{"formula": "Si₂CO₆", "sg": "Cmcm", "case": "(011) surface plane", "xc": "ML-r2SCAN", "E_vac − E_VBM [eV]": 7.8}